Throughout this document, values are a machine-learned model's estimates of what the named functional would produce, not calculations or measurements. Some random noise has been added.

The pair stabilization energy (energy saved by combining two neutral defects into a neutral complex) for zircon, ZrSiO4 containing an interstitial Cu atom and the In_Zr substitutional defect as nearest neighbours, according to ML-predicted HSE06, is 5.40 eV.
We report the ML-predicted HSE06 pair binding energy (energy of the isolated neutral defects minus that of the neutral pair) for Sn at a site normally held by Ti in the first coordination shell of substitutional Si on the O site in anatase TiO2 as -0.2 eV.
Going by ML-predicted HSE06, the binding energy for the 1NN complex of As on the N sublattice with an interstitial Na atom in β-Si3N4 (remark: all defects neutral) should be about 0.3 eV.
In the case of Cl occupying one O site next to Sb substituting for Ti in anatase TiO2 (remark: all defects neutral), the pair binding energy from ML-predicted HSE06 is about 0.8 eV.
If ML-predicted HSE06 is used for a pair of adjacent defects in α-Al2O3 comprising Pt at an interstitial site and Br occupying one O site, the resulting neutral-pair binding energy (positive when the pair is more stable than its separate neutral parts) is 0.6 eV.
Checked the ML-predicted HSE06 binding energy (cost of moving the two defects far apart, all species neutral) for a single H adatom paired with a single P atom replacing Mo at nearest-neighbour distance in monolayer MoSe2 and got about 2.0 eV.
